Learned estimates of DFT results for real and hypothetical materials (not first-principles results):

We ran ML-r²SCAN on the monoclinic LiNbSiO5(2 0 -1) surface in C2/c (from the bulk band edges) and found that its ionization energy is 8.05 eV. We ran ML-HSE on the orthorhombic Gd3ScO6(0 1 0) surface in Cmc2_1 (from the bulk band edges) and found that its ionization energy is 7.06 eV. We ran ML-r²SCAN on the tetragonal ScVIr2Sb2(0 0 1) surface in I-42d (from the bulk band edges) and found that its ionization energy is 4.09 eV. When the orthorhombic Y4CrOS6(0 1 0) surface in Pmn2_1 (from the bulk band edges) is calculated with ML-r²SCAN, the ionization energy is 4.59 eV.